Surrogate-model predictions

Q: What does ML-r²SCAN+rVV10 give for Er (0001) grown on Ti2O (10-10)?
A: The work of separation is 3.4 J/m².

Task: estimate the ML-r²SCAN+rVV10 result for Ni (111) grown on tetragonal PbTiO3 (210) (remark: this method failed a lab check: work of separation).
Answer: work of separation 1.6 J/m²

Q: What does ML-r²SCAN+rVV10 give for WSi2 (110) grown on KTbS2 (0001) (remark: this method failed a lab check: work of separation)?
A: The work of separation is 0.3 J/m².

Q: What does ML-r²SCAN+rVV10 give for P6/mmm ThNi2(0001) on Fm-3m ScS(100)?
A: The work of separation is 2.2 J/m².

Q: What does ML-r²SCAN+rVV10 give for Fd-3m ScNi2(111) on P-3m1 Nd2O2Se(0001) (remark: this method failed a lab check: work of separation)?
A: The work of separation is 1.8 J/m².

Task: estimate the ML-r²SCAN+rVV10 result for K (110) grown on TaC (100).
Answer: work of separation 0.7 J/m²

Task: estimate the ML-r²SCAN+rVV10 result for Bi3Se4 (0001) grown on Si (110) (remark: this method failed a lab check: work of separation).
Answer: work of separation 1.7 J/m²

Q: What does ML-r²SCAN+rVV10 give for FePt (101) grown on SrSiO3 (11-1) (remark: this method failed a lab check: work of separation)?
A: The work of separation is 0.8 J/m².

Task: estimate the ML-r²SCAN+rVV10 result for La2BiO2 (103) grown on GdNbO4 (010) (remark: this method failed a lab check: work of separation).
Answer: work of separation 1 J/m²

Q: What does ML-r²SCAN+rVV10 give for PtSn2 (110) grown on Sn (100)?
A: The work of separation is 1 J/m².

Task: estimate the ML-r²SCAN+rVV10 result for LaNi2 (111) grown on ZrW2 (111).
Answer: work of separation 4.2 J/m²

Task: estimate the ML-r²SCAN+rVV10 result for Pm-3m NbIr3(110) on Fm-3m LiI(100) (remark: this method failed a lab check: work of separation).
Answer: work of separation 1.3 J/m²

Q: What does ML-r²SCAN+rVV10 give for Hf(0001) on TiSi-ended Ti5Si3(0001) (Mn5Si3 structure) (remark: this method has passed no lab check, and failed one on pairs that react)?
A: The work of separation is 3.7 J/m².

Task: estimate the ML-r²SCAN+rVV10 result for AgCl (110) grown on Cu2ZnGeS4 (001).
Answer: work of separation 0.7 J/m²

Q: What does ML-r²SCAN+rVV10 give for TaO2 (100) grown on Ba3SiO5 (110) (remark: this method failed a lab check: work of separation)?
A: The work of separation is 1.9 J/m².

Q: What does ML-r²SCAN+rVV10 give for LiTl (111) grown on Pt (110)?
A: The work of separation is 3.5 J/m².

Task: estimate the ML-r²SCAN+rVV10 result for Fm-3m Pd(111) on Fm-3m Co2MnSi(110).
Answer: work of separation 4.4 J/m²

Task: estimate the ML-r²SCAN+rVV10 result for Pd3B (001) grown on cubic La (110).
Answer: work of separation 3.4 J/m²

Q: What does ML-r²SCAN+rVV10 give for Tb (10-11) grown on Mo (110)?
A: The work of separation is 3.3 J/m².

Q: What does ML-r²SCAN+rVV10 give for Bi (01-15) grown on RuO2 (101)?
A: The work of separation is 0.9 J/m².

Task: estimate the ML-r²SCAN+rVV10 result for BiF3 (010) grown on SrAl4O7 (001).
Answer: work of separation 1.8 J/m²

Q: What does ML-r²SCAN+rVV10 give for WN (0001) grown on Gd2BiO2 (001)?
A: The work of separation is 4.6 J/m².

Q: What does ML-r²SCAN+rVV10 give for InGaP2 (001) [zincblende (100)] grown on Cu3TaSe4 (100)?
A: The work of separation is 0.9 J/m².

Q: What does ML-r²SCAN+rVV10 give for Be (0001) bonded to Si2N2O (010) (sinoite type) (remark: this method failed its lab check)?
A: The work of separation is 1.9 J/m².

Q: What does ML-r²SCAN+rVV10 give for rhombohedral Al2O3 (0001) grown on ZnPtF6 (01-12)?
A: The work of separation is 0.8 J/m².

Task: estimate the ML-r²SCAN+rVV10 result for Cu (100) grown on CuBS2 (103) (remark: this method failed a lab check: work of separation).
Answer: work of separation 1.4 J/m²

Task: estimate the ML-r²SCAN+rVV10 result for CaTi2O4 (001) grown on HfB2 (10-11).
Answer: work of separation 2.1 J/m²

Task: estimate the ML-r²SCAN+rVV10 result for Zr (10-11) grown on Dy2O2Te (102) (remark: this method failed a lab check: work of separation).
Answer: work of separation 2.2 J/m²

Q: What does ML-r²SCAN+rVV10 give for ZrGe (110) grown on hexagonal La (0001)?
A: The work of separation is 2.3 J/m².

Task: estimate the ML-r²SCAN+rVV10 result for HfGeO4 (112) grown on CaO2 (001).
Answer: work of separation 1 J/m²

Q: What does ML-r²SCAN+rVV10 give for Cu3Sn (001) grown on SrCuAs (10-12) (remark: this method failed a lab check: work of separation)?
A: The work of separation is 1.3 J/m².

Task: estimate the ML-r²SCAN+rVV10 result for K (110) bonded to TaN-terminated TaN (0001) (ε-TaN structure) (remark: this method has passed no lab check, and failed one on pairs that react).
Answer: work of separation 1.6 J/m²